Surrogate-model predictions

Q: What does ML-predicted HSE06 give for Na on In's site next to W on In's site in ZB InP (remark: shallow levels aren't counted)?
A: The transition level above valence band (0/-1) is 1.22 eV.

Task: estimate the ML-estimated HSE06 result for the Fe_Zr-Ga_O complex in zircon, ZrSiO4 (remark: shallow levels aren't counted).
Answer: +1/0 ionization level above the VBM 3.13 eV

Q: What does surrogate HSE06 give for the S_Si-N_i complex in 4H-SiC (remark: shallow levels aren't counted)?
A: The transition level below conduction band (0/-1) is 0.43 eV.

Q: What does estimated r2SCAN give for S_O bound to a nearest-neighbour O vacancy in charge state +1 in hafnon, HfSiO4?
A: The long-range migration barrier is 3.33 eV.

Q: What does surrogate HSE06 give for substitutional Si on the O sublattice next to Y at a Hf site in polar orthorhombic HfO2 (remark: shallow levels aren't counted)?
A: The thermodynamic charge transition level (-1/-2) from the valence band is 3.64 eV.

Task: estimate the ML-HSE06 result for S on Ge's site next to interstitial C in germanium (remark: shallow levels aren't counted).
Answer: location of ε(+1/0) above the valence band edge 0.01 eV

Q: What does ML-estimated HSE06 give for O on N's site next to interstitial K in wurtzite GaN?
A: The complex binding energy for total charge +2 is -0.48 eV.

Task: estimate the ML-predicted HSE06 result for the Fe_Ga-Sb_Ga complex in beta-Ga2O3.
Answer: neutral-state association energy 0.11 eV